Calculated results with some random noise added

* monoclinic HfO2, S_O-Ti_Hf complex: approximate HSE06 (remark: S_O–Ti_Hf(+6) may not be converged; the host may rearrange around S_O–Ti_Hf(+6)) location of ε(+6/+4) above the valence band edge 1.05 eV
* 4H-SiC in P63mc, Al substituting for Si in the first coordination shell of B substituting for C: approximate HSE06 transition level above valence band (+4/0) -0.03 eV
* monoclinic ZrO2, nearest-neighbor pair of a silicon atom occupying a zirconium site and carbon in place of one oxygen atom: approximate HSE06 (remark: the host may rearrange around C_O–Si_Zr(+6); C_O–Si_Zr(+6) may not be converged) (+6/+4) level measured from the valence band maximum 2.1 eV
* wurtzite AlN, Be on Al's site next to Ca on Al's site: approximate HSE06 ε(0/-1) − E_V 1.5 eV